Properties predicted by machine learning for known or invented materials (not calculations):

ML-r²SCAN+rVV10 run on PaCs2SAt5 in #107 finished: effective mass of holes in the c direction = 1.43 m_e
ML-r²SCAN run on Zr3TiC2 in #10 finished: E_coh = 6.86 eV per atom
ML-r²SCAN run on Sc2ZrRh3As3 in Amm2 finished: single-crystal elastic constant C13 = 122 GPa
ML-r²SCAN+rVV10 run on Co(0001) on top of NiSi(210) (remark: this method failed a lab check) finished: θc = 66 deg